La9BaGe2S8 in R-3m
functional: ML-r²SCAN
elastic constant (C13): 50 GPa

In2La4Ca3SrGe2 in P4
functional: ML-r²SCAN
elastic constant (C13): 23 GPa

Ni2Ru3Rh6 in P-1
functional: ML-r²SCAN
elastic constant (C13): 165 GPa

Mg3Al in Cmcm
functional: ML-r²SCAN
elastic constant (C13): 32 GPa